Surrogate-model predictions

HfO2 (Pca21), La_Hf-W_Hf complex
functional: ML-predicted HSE06
energy lowering upon pairing, La_Hf(-1) + W_Hf(-4) → La_Hf–W_Hf(-5): -0.12 eV